Estimates from a network trained on simulations (not calculations).

We ran ML-r2SCAN+rVV10 on BCdInTe4 [I-4] and found that its isotopically pure average lattice thermal conductivity at 300 K (r2SCAN, BTE) is 3 W/mK. When As4GeSr4 [P2_1/c] (at T = 300 K) is calculated with ML-r2SCAN, the kL (no isotope scattering) is 1.6 W/mK. When BeCuGaSe3 [Cm] (at T = 300 K) is calculated with ML-r2SCAN+rVV10, the kL (no isotope scattering) is 12 W/mK. We ran ML-r2SCAN+rVV10 on MoS6W2 [P-6m2] (at T = 300 K) and found that its kL (no isotope scattering) is 130 W/mK. We ran ML-r2SCAN+rVV10 on ClI3Ta [P-1] and found that its isotopically pure average lattice thermal conductivity at 300 K (r2SCAN, BTE) is 1.3 W/mK. We ran ML-r2SCAN on BBeCuFeSe4 [Pmn2_1] (temperature: 300) and found that its isotopically pure average lattice thermal conductivity at 300 K (r2SCAN, BTE) is 9 W/mK. We ran ML-r2SCAN+rVV10 on HoKS2 [P-1] (at T = 300 K) and found that its kL (no isotope scattering) is 4 W/mK. When BaClNaO5 [I4_1/amd] (at T = 300 K) is calculated with ML-r2SCAN, the kL (no isotope scattering) is 1.6 W/mK.